Estimated by a model fitted to DFT

| Formula | Space group | System | Functional | Remark | Result |
|---|---|---|---|---|---|
| SiC | P63mc | migration of interstitial tantalum, 4H, charge +4 | surrogate r2SCAN | - | rate-limiting migration barrier 2.26 eV |
| zinc-blende InP | - | interstitial N beside B at an In site | estimated HSE06 | - | complex binding energy, B_In(0) + N_i(+1) → B_In–N_i(+1) 0.77 eV |
| fluorite CaF2 | - | nearest-neighbour pair of one As atom in place of a host Ca atom and P on the Ca sublattice | ML-predicted HSE06 | - | binding energy (positive if they attract) (As_Ca(-1) + P_Ca(+1) → As_Ca–P_Ca(0)) 2.11 eV |
| α-quartz GeO2 | P3121 | complex of the Mn-on-Ge substitution and the Ga_Ge substitutional defect at nearest-neighbour separation | surrogate HSE06 | shallow levels aren't counted | ε(0/-1) above the valence band maximum 3.09 eV |
| HfO2 | - | Mn on interstitial sites in charge state +4, polar orthorhombic | estimated r2SCAN | - | migration barrier 2.93 eV |
| TiO2 | I41/amd | Mn(Ti) diffusing via V(Ti) [-1], anatase | estimated HSE06 | - | kinetic barrier to long-range diffusion 2.55 eV |
| wurtzite AlN | P63mc | Mn_Al-P_Al pair | surrogate HSE06 | shallow levels aren't counted | transition level above valence band (+1/-1) 4.34 eV |
| zinc-blende GaP | - | complex of a sodium atom occupying a gallium site and a tellurium atom occupying a phosphorus site | ML-estimated HSE06 | shallow levels aren't counted | energy of the +1/0 transition above the valence band top 0.04 eV |
| rhombohedral LaAlO3 | - | substitutional B on the La site immediately neighbouring the Ca_La substitutional defect | estimated HSE06 | shallow levels aren't counted | thermodynamic -1/-3 level above the valence band 4.63 eV |
| Hf0.5Zr0.5O2 in hafnia's polar orthorhombic form, with Hf and Zr in alternate (001) planes | - | Be at a Hf site paired with a Re atom occupying a Zr site | surrogate HSE06 | - | charge-conserving binding energy for Be_Hf(-2) + Re_Zr(-2) → Be_Hf–Re_Zr(-4) -0.28 eV |
| Cu2O | Pn-3m | nearest-neighbor pair of a Ni_Cu substitution and Na substituting for Cu | estimated HSE06 | - | binding energy (positive if they attract) (Na_Cu(0) + Ni_Cu(+1) → Na_Cu–Ni_Cu(+1)) 0.13 eV |
| c-Si | - | complex of Se at a Si site and a Co atom at an interstitial site | ML-estimated HSE06 | shallow levels aren't counted | transition level for +2/+1 relative to the VBM 0.12 eV |
| diamond | - | extra Li atom between lattice sites in the first coordination shell of P substituting for C | ML-HSE06 | - | energy gain upon P_C(+1) + Li_i(+1) → P_C–Li_i(+2) -1.1 eV |
| molybdenite (MoS2) | P63/mmc | In on Mo's site next to a vacancy of S | ML-estimated HSE06 | shallow levels aren't counted | 0/-1 charge-state transition energy above the VBM 0.07 eV |
| h-BN | P63/mmc | complex of substitutional K on the B sublattice and a Na interstitial | surrogate HSE06 | - | reaction energy gain for K_B(-1) + Na_i(+1) → K_B–Na_i(0) 2.64 eV |
| crystalline InGaZnO4, with Ga and Zn ordered in rows | - | substitutional Nb on the Zn sublattice paired with a Sr_Ga substitution | ML-predicted HSE06 | shallow levels aren't counted | transition level above valence band (+1/0) 2.96 eV |